Rough figures, taken from calculations and perturbed at random

Crystal & Space group & System & Theory & Remark & Result \\
\hline
β-Ga2O3 & - & complex of the Ga vacancy and In on the Ga sublattice at nearest-neighbour separation & approximate HSE06 & In_Ga–v_Ga can rearrange into a lower defect; v_Ga can rearrange into a lower defect & energy gain upon In_Ga(0) + v_Ga(0) → In_Ga–v_Ga(0) -0.16 eV \\
silicon & - & Sb on the Si sublattice immediately neighbouring a single N interstitial & approximate HSE06 & - & Fermi-level-dependent binding energy at the valence band's top 0.14 eV \\
HfZrO4 & Pc & first-neighbour pair formed by substitutional Al on the Hf site and a vacant O site, an ordered alloy & approximate HSE06 & the host may rearrange around Al_Hf(+1) & binding energy (positive if they attract) (Fermi level at the host's own trapped hole's level) 0.5 eV \\
zinc-blende GaP & F-43m & S on P's site next to Zn on Ga's site & approximate HSE06 & - & energy gain upon S_P(+1) + Zn_Ga(-1) → S_P–Zn_Ga(0) 0.67 eV \\
bixbyite Y2O3 & - & nearest-neighbor pair of Ge in place of one Y atom and Al replacing an Y atom & approximate HSE06 & - & charge-neutral pair binding energy 0.51 eV \\
bixbyite Sc2O3 & - & aluminum on the scandium site & approximate HSE06 & - & ε(0/-1) referenced to the valence band edge 5.39 eV \\
C & Fd-3m & 1NN complex of substitutional Mg on the C site with Si occupying one C site & approximate HSE06 & - & location of ε(0/-1) above the valence band edge 4.44 eV \\
Cu2O & Pn-3m & N in place of one O atom paired with a H_i interstitial & approximate HSE06 & - & neutral binding energy 1.81 eV \\
α-Al2O3 & - & C at a site normally held by O directly beside the Zr-on-Al substitution & approximate HSE06 & - & binding energy (positive if they attract) (between neutral defects) 3.26 eV \\
cubic BAs & - & complex of substitutional As on the B sublattice and a H atom at an interstitial site & approximate HSE06 & - & binding energy (positive if they attract) (As_B(+1) + H_i(-1) → As_B–H_i(0)) 1.23 eV \\
monoclinic HfO2 & P21/c & In on Hf's site next to Sr on Hf's site & approximate HSE06 & the host may rearrange around In_Hf–Sr_Hf(0); the host may rearrange around Sr_Hf(+1) & binding energy (positive if they attract) (In_Hf(-1) + Sr_Hf(+1) → In_Hf–Sr_Hf(0)) 0.73 eV \\
ZrO2 & - & vacancy-assisted Cl on O sites (with V_O) carrying total charge +1, monoclinic & approximate r2SCAN & At the highest saddle the closed shell isn't the lowest electronic state & diffusion barrier (within the (1 0 0) plane) 2.34 eV \\
zircon-type HfSiO4 & - & Ti substituting for Hf beside N substituting for O & approximate HSE06 & N_O–Ti_Hf(+4) may not be converged; the host may rearrange around N_O–Ti_Hf(+4) & binding energy (positive if they attract) (N_O(+4) + Ti_Hf(0) → N_O–Ti_Hf(+4)) 1.17 eV \\
MgO & Fm-3m & V_Mg defect immediately neighbouring Al occupying one Mg site & approximate HSE06 & - & stabilization energy of the pair in Al_Mg(+1) + v_Mg(0) → Al_Mg–v_Mg(+1) 0.56 eV \\
zircon (ZrSiO4) & - & 1NN complex of a single P atom replacing Si with N on the O sublattice & approximate HSE06 & - & binding energy of the neutral pair 4.93 eV \\
4H-SiC & - & N on the C site next to P at a C site & approximate HSE06 & - & transition level above valence band (+1/0) 2.05 eV \\
fluorite-type NiSi2 & - & interstitial F atom & approximate r2SCAN & - & migration barrier (in all three dimensions) 0.53 eV \\
In2O3 & Ia-3 & S_O–V_O pair with charge +2, bixbyite & approximate r2SCAN & - & migration barrier (in all three dimensions) 2.16 eV \\
litharge-type SnO & - & Ga_Sn-K_Sn complex & approximate HSE06 & - & binding energy, neutral complex from neutral partners 1.06 eV \\
SiGe & - & Mn interstitial carrying total charge +1, ordered zinc-blende, unpaired electrons: 4 & approximate r2SCAN & - & kinetic barrier to long-range diffusion (in all three dimensions) 0.7 eV \\
2H-WSe2 & - & complex of a vacant Se site and substitutional Ta on the W site at nearest-neighbour separation & approximate HSE06 & - & binding energy (positive if they attract) (Fermi level at the conduction band's bottom) 0.02 eV \\
β-Si3N4 & - & vacancy of Si next to interstitial O & approximate HSE06 & v_Si–O_i can rearrange into a lower defect; v_Si can rearrange into a lower defect & binding energy (positive if they attract) (v_Si(0) + O_i(+1) + 2 h⁺ → v_Si–O_i(+3)) 4.42 eV \\
alpha-quartz SiO2 & P3221 & C_Si-Zr_Si pair & approximate HSE06 & - & binding energy (Fermi level at mid-gap) 0.82 eV \\
tetragonal SrTiO3 & - & F substituting for O paired with an O vacancy & approximate HSE06 & sensitive to the host's soft mode; the perfect host can distort, which the reference lacks & binding energy of the neutral pair -0.43 eV \\